| crystal | symmetry | system | functional | remark | result |
|---|---|---|---|---|---|
| InSb/Ge on InP(001) | - | - | ML-HSE06+SOC | this method failed a lab check | hole barrier from InSb into Ge 0.5 eV |
| La3Sc3Cu4Ag6 | #99 | - | ML-DFT (r2SCAN) | - | intraband plasma frequency 3.4 eV |
| CsP5 | #26 | - | ML-DFT (r2SCAN) | - | electronic dielectric constant 6.3 |
| MgZnSn2As4 | #82 | - | ML-r2SCAN and r2SCAN+rVV10 | - | static εr 14 |
| α-copper pyrovanadate | - | - | ML-hybrid DFT (HSE06) | - | formation energy -1.8 eV/atom |
| Lu2MoO6 | P42/mnm | at 300 K | ML-DFT (r2SCAN) | - | lattice thermal conductivity κ_pure of isotopically pure material 6 W/mK |
| amorphous Y67Al33 oxynitride with 47% N | - | - | ML-r2SCAN+rVV10 | a learned potential made the glass | energy of formation -2.6 eV/atom |
| Li2TiSe3(100) surface | #44 | - | ML-DFT (r2SCAN) | - | VBM depth below vacuum 5.7 eV |